Estimated by a model fitted to DFT

[surrogate r2SCAN] CaF2 [Fm-3m], Ga in interstitial configuration [+1], fluorite-type: migration enthalpy = 1.25 eV